{"compound": "LiCaBr3(101) slab", "space_group": "#62", "system": "from the bulk band edges", "method": "ML-r²SCAN+rVV10", "VBM depth below vacuum [eV]": 7.5}
{"compound": "ScGaTeO6(11-20) slab", "space_group": "#149", "system": "from the bulk band edges", "method": "ML-r²SCAN", "VBM depth below vacuum [eV]": 8.1}
{"compound": "BaSrBi2O4F2", "space_group": "P21/c", "system": "(130) surface, from the bulk band edges", "method": "ML-HSE06", "VBM depth below vacuum [eV]": 5.2}
{"compound": "sodium hexafluoroarsenate(V)", "space_group": "#148", "system": "(0001) surface, from the bulk band edges", "method": "ML-r²SCAN", "VBM depth below vacuum [eV]": 10.6}
{"compound": "MgBe2Te3(010) slab", "space_group": "#9", "system": "from the bulk band edges", "method": "ML-r²SCAN", "VBM depth below vacuum [eV]": 5.5}
{"compound": "ZnPt(CP)4(100) slab", "space_group": "#132", "system": "from the bulk band edges", "method": "ML-r²SCAN", "VBM depth below vacuum [eV]": 6.1}
{"compound": "SrMgSbF", "space_group": "P4/nmm", "system": "(102) surface, from the bulk band edges", "method": "ML-HSE06", "VBM depth below vacuum [eV]": 4.1}
{"compound": "NaDyNiWO6", "space_group": "P21", "system": "(100) surface, from the bulk band edges", "method": "ML-r²SCAN+U", "remark": "4f levels left out", "VBM depth below vacuum [eV]": 6.6}
{"compound": "Eu2MoO6(112) slab", "space_group": "#142", "system": "from the bulk band edges", "method": "ML-HSE06", "VBM depth below vacuum [eV]": 7.4}
{"compound": "MgNbO3F(100) slab", "space_group": "#12", "system": "from the bulk band edges", "method": "ML-r²SCAN", "VBM depth below vacuum [eV]": 8.2}
{"compound": "La2WO6(102) slab", "space_group": "#121", "system": "from the bulk band edges", "method": "ML-r²SCAN", "VBM depth below vacuum [eV]": 6.6}
{"compound": "Sb2OSe2(101) slab", "space_group": "#1", "system": "from the bulk band edges", "method": "ML-r²SCAN", "VBM depth below vacuum [eV]": 5.3}